tetragonal Ca2MgPd4Si3 (#115) was studied in ML-r²SCAN, where its G equals 29.6 GPa. Within ML-HSE, orthorhombic TlGaO2 (#46) is found to have a predicted bandgap of 3.37 eV. LaTe on GaP(100) was studied in ML-r²SCAN, where its specific interface energy γ_i equals 0.33 J/m². Within ML-r²SCAN, Y5GeAl4 (P4/mmm) is found to have a G of 35.3 GPa. Pm-3m LaCd(110) on Pnma YF3(010) was studied in ML-r²SCAN+rVV10 with HSE06 band edges (remark: this method failed a lab check), where its Schottky barrier height for electrons equals 2.48 eV. Mg replacing Al (Mg_{Al}) in cubic ordered Ga0.875Al0.125As (#216) was studied in ML-DD-RSH-CAM (remark: further charges may be stable), where its ε(0/-) − E_v equals 0.02 eV. N replacing O (N_{O}) in triclinic C6H5Ag2NaO7 (#2) was studied in ML-r²SCAN+rVV10 with HSE06 band edges (remark: further charges may be stable), where its ε(0/-) − E_v equals 2.22 eV. the amorphous Al0.5Si0.5N1.17–4H-SiC interface was studied in ML-r²SCAN with hybrid band edges (remark: a learned potential made the glass; this method failed a lab check), where its electron tunneling barrier equals 0.90 eV. Within ML-r²SCAN, monoclinic TmTaO4 (#15) is found to have a clamped-ion dielectric permittivity ε(∞) of 4.35. Within ML-r²SCAN with HSE06's shift, amorphous Te0.82Al0.14Zn0.04O1.89 (remark: a learned potential made the glass; this method failed a lab check) is found to have a predicted optical band gap (Tauc) of 3.66 eV. Within ML-HSE, the (111) face of tetragonal CrO3 (#129) (from the bulk band edges) is found to have a valence band maximum below the vacuum level of 9.11 eV. S replacing N (S_{N}) in orthorhombic SrSi6N8 (#44) was studied in ML-r²SCAN with HSE06 band edges (remark: further charges may be stable), where its ε(+/0) − E_v equals 3.78 eV. a-SiO2/(Zr,Sc)O_x/a-HfO2 (Zr:Sc = 75:25 in the interlayer) was studied in ML-r²SCAN (remark: a learned potential made the glass; this method failed a lab check; the HfO2 is largely crystalline), where its ΔV_T equals -0.087 V. monolayer InSe on Rh(100) was studied in ML-r²SCAN+rVV10, where its unrelaxed interfacial cleavage energy equals 1.89 J/m². tetragonal La4Ge2O7Se3 (#141) was studied in ML-HSE, where its E_f equals -2.63 eV atom⁻¹. hexagonal YZnNi (#189) was studied in ML-r²SCAN, where its incompressibility equals 94 GPa.